Estimated by a model fitted to DFT

Crystal & Functional & Remark & Result \\
\hline
trigonal PtSe2(0001)/anti-K2NiF4-type Ca4P2O(001) interface & ML-predicted r²SCAN+rVV10 & this method failed a lab check: work of separation & ideal work of separation (W_sep) 0.66 J/m2 \\
α-W(110)/cubic perovskite SrMnO3(110) interface & ML-predicted r²SCAN+rVV10 & this method failed a lab check: work of separation & ideal work of separation (W_sep) 3.02 J/m2 \\
Pnma BaCeO3(010) on Pm-3m KZnF3(100) & ML-predicted r²SCAN+rVV10 & - & ideal work of separation (W_sep) 1.13 J/m2 \\
TiAl(101) on top of BaO-terminated BaSnO3(001) & ML-predicted r²SCAN+rVV10 & this method failed a lab check: a work of adhesion's change between two substrates & separation work 1.23 J/m2 \\